According to ML-r²SCAN+rVV10, YCuMgTe3 (space group P21/m) has a modulus of elasticity in shear of 22.5 GPa.